| Compound | Method | Remark | Estimated Tauc-plot optical bandgap [eV] |
|---|---|---|---|
| melt-quenched amorphous Si0.43B0.35Ti0.22O1.825 | ML-r2SCAN with HSE06's shift | a learned potential made the glass; this method failed a lab check | 4.87 |